Estimated by a model fitted to DFT

formula & space group & system & functional & result \\
\hline
SnO & P4/nmm & Mn migration by the interstitial mechanism, tetragonal, charge 0 & ML-HSE06 & kinetic barrier to long-range diffusion 0.52 eV \\
ZnS & - & Ge atom at an interstitial site in charge state +2, zinc-blende & ML-estimated r2SCAN & migration energy 1 eV \\
SiC & F-43m & +2 state of Ca(i), 3C & ML-estimated r2SCAN & hopping barrier for long-range diffusion 2.25 eV \\
zinc-blende InP & - & Ni interstitial in the 0 charge state & surrogate HSE06 & energy barrier for diffusion (excluding formation) 0.72 eV \\
zinc-blende AlAs & - & W(i) carrying total charge +1 & ML-estimated r2SCAN & activation energy for migration 1.47 eV \\
CoSi2 & - & substitutional Pd on the Si sublattice diffusing with a Si vacancy, fluorite-type & ML-estimated r2SCAN & migration barrier 1.83 eV \\
InGaAs2 & P-4m2 & F hopping via vacancies, ordered zinc-blende, on As's site, paired with a vacancy of As, charge +3 & estimated HSE06 & hopping barrier for long-range diffusion 2.19 eV \\
ZnSe & F-43m & W migration by the interstitial mechanism, zinc-blende, charge +2 & ML-predicted HSE06 & long-range migration barrier 1.11 eV \\
monoclinic HfO2 & - & +2 state of Pd on interstitial sites & ML-estimated r2SCAN & migration enthalpy 3.66 eV \\
ZrN & - & vacancy-mediated La_Zr (V_Zr partner), rock-salt & surrogate r2SCAN & migration barrier 3.99 eV \\
MgO & Fm-3m & vacancy-assisted P on O sites (with V_O) [+1], rock-salt & ML-predicted r2SCAN & migration energy 3.03 eV \\
HfSiO4 & I41/amd & +2 state of mobile interstitial Fe, zircon-type & surrogate r2SCAN & kinetic barrier to long-range diffusion 0.59 eV \\
WS2 & P63/mmc & diffusing Ge interstitials carrying total charge +2, bulk 2H & ML-estimated r2SCAN & long-range migration barrier 1.42 eV \\
GaN & - & W_Ga bound to a nearest-neighbour Ga vacancy, q = -2, wurtzite & surrogate r2SCAN & energy barrier for diffusion (excluding formation) 2.75 eV \\
LaAlO3 & R-3c & migration of interstitial manganese, rhombohedral, charge +1 & ML-r2SCAN & activation energy for migration 1.33 eV \\
WC-type TaN & - & vacancy-mediated Pd_N (V_N partner) & estimated r2SCAN & diffusion barrier 4.76 eV \\
HfZrO4 & Pc & +2 state of mobile interstitial Cu, ordered ferroelectric & ML-estimated HSE06 & migration enthalpy 1.75 eV \\
MoS2 & P63/mmc & interstitial Ta diffusion, bulk 2H, charge 0 & ML-r2SCAN & migration barrier 1.62 eV \\
ZrO2 & P42/nmc & Sn_Zr with a neighbouring V_Zr in charge state -4, tetragonal & surrogate HSE06 & migration barrier 3.09 eV \\
α-Al2O3 & - & C_i [0] & surrogate HSE06 & rate-limiting migration barrier 2.48 eV \\
hcp Co & - & Na_Co + V_Co complex & ML-predicted r2SCAN & long-range migration barrier 1.3 eV \\
BAs & - & +3 state of La interstitial, zinc-blende & surrogate r2SCAN & migration energy 2.42 eV \\
bixbyite Y2O3 & - & Ar_i in charge state -2 & surrogate r2SCAN & migration barrier 1.68 eV \\
SnO2 & - & As_O + V_O complex in the +1 charge state, rutile & ML-estimated HSE06 & migration barrier 2.55 eV \\
rock-salt TiN & - & Ga_N–V_N complex & ML-r2SCAN & migration enthalpy 3.65 eV \\
TiO2 & I41/amd & diffusing Sb interstitials [-1], anatase & estimated r2SCAN & migration barrier 1.05 eV \\
wurtzite AlN & - & Ta_Al + V_Al complex in the -1 charge state & estimated r2SCAN & migration barrier 3.02 eV \\
YF3 & - & +2 state of Fe atom at an interstitial site, orthorhombic & ML-predicted HSE06 & rate-limiting migration barrier 1.53 eV \\
Y3Al5O12 & Ia-3d & As in interstitial configuration, q = -1, garnet & ML-estimated r2SCAN & migration energy 0.64 eV \\